At the ML-r²SCAN level, Sc$_{6}$Cu$_{5}$Au intermetallic in Cmmm shows a hydrostatic bulk modulus of 101 GPa.
According to ML-r²SCAN, La$_{8}$Zr$_{4}$Al$_{3}$Ru$_{15}$ intermetallic in P4/mmm has a hydrostatic bulk modulus of 127 GPa.
At the ML-r2SCAN+rVV10 level, Yb$_{4}$As$_{3}$Se in C2/m shows a hydrostatic bulk modulus of 64 GPa.
At the ML-r2SCAN+rVV10 level, CsO in R-3m shows a hydrostatic bulk modulus of 26 GPa.
According to ML-r²SCAN, Y$_{3}$Pt$_{2}$ intermetallic in P$\bar{3}$m1 has a hydrostatic bulk modulus of 88 GPa.
According to ML-r2SCAN+rVV10, yttrium telluride (Y$_{2}$Te$_{3}$) in P$\bar{1}$ has a hydrostatic bulk modulus of 35 GPa.
At the ML-r²SCAN level, strontium platinum oxide (Sr$_{2}$PtO$_{4}$) in Cmmm shows a hydrostatic bulk modulus of 88 GPa.
At the ML-r²SCAN level, Ti$_{6}$Mn$_{3}$Fe$_{3}$Ir$_{4}$ intermetallic in F$\bar{4}$3m shows a hydrostatic bulk modulus of 172 GPa.
According to ML-r²SCAN, CsAuI$_{4}$O$_{12}$ in C2 has a hydrostatic bulk modulus of 21 GPa.
According to ML-r2SCAN+rVV10, La$_{4}$WBi$_{2}$ intermetallic in I4/mmm has a hydrostatic bulk modulus of 55 GPa.
According to ML-r²SCAN, vanadium fluoride (VF$_{4}$) in P$\bar{3}$m1 has a hydrostatic bulk modulus of 20 GPa.
According to ML-r2SCAN+rVV10, Hf$_{3}$GeSe$_{6}$S$_{3}$ in P$\bar{1}$ has a hydrostatic bulk modulus of 24 GPa.
According to ML-r²SCAN, Ru$_{2}$Fe$_{3}$Cr$_{3}$V$_{4}$Al$_{4}$ in P$\bar{3}$m1 has a hydrostatic bulk modulus of 154 GPa.
According to ML-r²SCAN, silver protactinium mercury selenide (Ag$_{2}$PaHgSe$_{4}$) in Imma has a hydrostatic bulk modulus of 58 GPa.
According to ML-r2SCAN+rVV10, barium gallium telluride (Ba$_{2}$GaTe$_{4}$) in P2$_{1}$/c has a hydrostatic bulk modulus of 28 GPa.
At the ML-r²SCAN level, Sc$_{3}$Tc$_{2}$Rh intermetallic in P4/mmm shows a hydrostatic bulk modulus of 136 GPa.
At the ML-r²SCAN level, ZrRh4Zn2Al in P4/mmm shows a hydrostatic bulk modulus of 200 GPa.
At the ML-r²SCAN level, ScMgNb intermetallic in P1 shows a hydrostatic bulk modulus of 70 GPa.
At the ML-r²SCAN level, TiV2Au in P42/mmc shows a hydrostatic bulk modulus of 146 GPa.
At the ML-r²SCAN level, PtAg4Sn in C2/m shows a hydrostatic bulk modulus of 117 GPa.
At the ML-r²SCAN level, Cr$_{3}$Ga$_{2}$BRu$_{3}$C$_{2}$ in P3m1 shows a hydrostatic bulk modulus of 200 GPa.
At the ML-r²SCAN level, VMn$_{5}$Bi$_{2}$ intermetallic in R$\bar{3}$m shows a hydrostatic bulk modulus of 60 GPa.
At the ML-r²SCAN level, aluminum molybdenum nitride (AlMo$_{3}$N$_{5}$) in P$\bar{4}$3m shows a hydrostatic bulk modulus of 294 GPa.
According to ML-r²SCAN, MoCu$_{4}$Fe$_{4}$Zn$_{6}$Mn$_{24}$ in Cmm2 has a hydrostatic bulk modulus of 99 GPa.